- Zn2Au5Ag (space group No. 174): ML-r²SCAN interband ε2 (2 eV) 5.9
- AsBiO4 (space group No. 62): ML-r²SCAN+rVV10 shifted to the HSE06 gap refractive index at long wavelengths 2.0
- NiIr2Nb3 (space group No. 123): ML-r²SCAN unscreened plasma energy of free electrons 6.2 eV
- Ru8Cu8Ga6Ca3Sr3 (space group No. 160): ML-r²SCAN longitudinal sound speed 4.4 km/s
- MnWSe4 (space group No. 164): ML-r²SCAN+rVV10 hydrostatic bulk modulus 32 GPa
- C14H14N2Na2O5 (space group No. 7): ML-HSE06 predicted band gap with spin-orbit coupling 3.5 eV
- FeNiSrF7 (space group No. 9): ML-r²SCAN+U net moment 0.00 μB per atom
- RhGaAs (space group No. 129): ML-r²SCAN+rVV10 reflectance (dip in reflectance) 42 %
- Pd3In2Se2 (space group R-3m): ML-r²SCAN+rVV10 sunlight absorbed by an opaque piece 50 %
- Tm4As3Se (space group Cmmm): ML-r²SCAN bulk over shear modulus 1.4
- S28H20N4O10 (space group P-1): ML-r²SCAN + spin-orbit coupling valence spin splitting 0.0 meV
- WPd5Zr4 (space group P4/mmm): ML-r²SCAN resistivity times mean free path along best axis 8 ×10⁻¹⁶ Ω m²
- Au2Ga2AlYCa (space group No. 65): ML-r²SCAN colour CIELAB (L*) 77
- Zr4Sc4Al2Zn5Pt5 (space group P2): ML-r²SCAN Poisson ratio 0.34
- V2Fe4CdO12 (space group No. 64): ML-r²SCAN highest longitudinal phonon frequency at gamma 943 cm-1
- ZnRh2Te4 (space group Fd-3m): ML-r²SCAN+rVV10 widest phonon gap 2 cm-1